formula	functional	remark	Young's modulus (Y) [GPa]
glassy Al21.1Si12.4P2.9O63.6	ML-r²SCAN+rVV10	a learned potential made the glass	98
glassy Si–Y–Mg–Al–O–N (18.7 at.% Si, 11.6 at.% Y, 7.2 at.% Mg, 2.4 at.% Al, 49.3 at.% O and 10.8 at.% N)	ML-r²SCAN+rVV10	a learned potential made the glass	113
amorphous Ga48Lu39Zn13 oxide	ML-r²SCAN+rVV10	a learned potential made the glass	107
a-FeNbCo (atomic ratio Fe:Nb:Co = 53:27:20)	ML-r2SCAN	a learned potential made the glass; the modulus is about 15% above a fully relaxed glass's	143
glassy In26.1Zn10.1Ga5.9O58	ML-r²SCAN+rVV10	a learned potential made the glass	106
glassy Si–Mg–B–Al–O–N (28.1 at.% Si, 6 at.% Mg, 3.2 at.% B, 2.8 at.% Al, 37.1 at.% O and 22.7 at.% N)	ML-r²SCAN+rVV10	a learned potential made the glass	131
amorphous Zr42Ti29Hf16Ta13 oxide	ML-r²SCAN+rVV10	a learned potential made the glass	129
amorphous Ge60Ti40 oxide	ML-r²SCAN+rVV10	a learned potential made the glass	63
a-Si₀.₆₅Hf₀.₂₈Ba₀.₀₇O₁.₉₃	ML-r²SCAN+rVV10	a learned potential made the glass	72
glassy Ba25.2Ta14.2O60.6	ML-r²SCAN+rVV10	a learned potential made the glass	47.1
glassy Sn28.4Ge3.1Zn2.7O65.8	ML-r²SCAN+rVV10	a learned potential made the glass	121
a-CoFeNb (atomic ratio Co:Fe:Nb = 66:26:8)	ML-r2SCAN	a learned potential made the glass; the modulus is about 15% above a fully relaxed glass's	160
glassy AlH (atomic ratio Al:H = 56:44, 2.273 g/cc)	ML-r²SCAN+rVV10	a learned potential made the glass	112
glassy Ta–Ti–O–N (25 at.% Ta, 7.5 at.% Ti, 47.2 at.% O and 20.2 at.% N)	ML-r²SCAN+rVV10	a learned potential made the glass	130
amorphous Al59Ga29B12 oxynitride with 42% N	ML-r²SCAN+rVV10	a learned potential made the glass	160
glassy SiCN:H (61 at.% Si, 9 at.% C, 17 at.% N and 13 at.% H, 2.020 g/cc)	ML-r²SCAN+rVV10	a learned potential made the glass	91
glassy Si26.5Al5.7Ca3.2O64.7	ML-r²SCAN+rVV10	a learned potential made the glass	71
a-NiWSi (atomic ratio Ni:W:Si = 84:3:13)	ML-r2SCAN	a learned potential made the glass; the modulus is about 15% above a fully relaxed glass's	131
a-NiCoB (atomic ratio Ni:Co:B = 59:30:11)	ML-r2SCAN	a learned potential made the glass; the modulus is about 15% above a fully relaxed glass's	136
glassy AsSbTe (atomic ratio As:Sb:Te = 12:64:24)	ML-r²SCAN+rVV10	a learned potential made the glass	28.1
amorphous Ta39Sr33Ga28 oxide	ML-r²SCAN+rVV10	a learned potential made the glass	74
amorphous Cr at 2.869 g/cm³	ML-r²SCAN+rVV10	a learned potential made the glass	250
a-CuTa (atomic ratio Cu:Ta = 59:41)	ML-r2SCAN	a learned potential made the glass; the modulus is about 15% above a fully relaxed glass's	121
glassy Al–Si–O–N (41.7 at.% Al, 3.1 at.% Si, 27.6 at.% O and 27.6 at.% N)	ML-r²SCAN+rVV10	a learned potential made the glass	202
amorphous Al60Si30Ti10 oxide	ML-r²SCAN+rVV10	a learned potential made the glass	115
amorphous C64Si15N13O8 at 2.592 g/cm³	ML-r²SCAN+rVV10	a learned potential made the glass	243
amorphous W62Mo19B19	ML-r2SCAN	a learned potential made the glass; the modulus is about 15% above a fully relaxed glass's	247
amorphous Te53Lu33Nb14 oxide	ML-r²SCAN+rVV10	a learned potential made the glass	59
glassy Al31.3B6.7Ge1.6O60.3	ML-r²SCAN+rVV10	a learned potential made the glass	143
amorphous Fe82Mg11P7	ML-r2SCAN	a learned potential made the glass; the modulus is about 15% above a fully relaxed glass's	123
glassy Hf15.9Ti11.4Lu7.3O65.5	ML-r²SCAN+rVV10	a learned potential made the glass	133
amorphous Si87O13 oxynitride with 31% N	ML-r²SCAN+rVV10	a learned potential made the glass	113